Estimated by a model fitted to DFT

ML-estimated r²SCAN+rVV10 gives I-42d CuGaS2(110) with a P6_3/mcm Ti5Si3(10-10) overlayer (remark: this method failed a lab check: work of separation) an ideal work of separation (W_sep) of 2.8 J/m2.
ML-estimated r²SCAN+rVV10 gives the Ce(111)/B-terminated TaB2(0001) (aluminium diboride structure) interface (remark: this method has passed no lab check, and failed one on pairs that react) a separation work of 4.81 J/m2.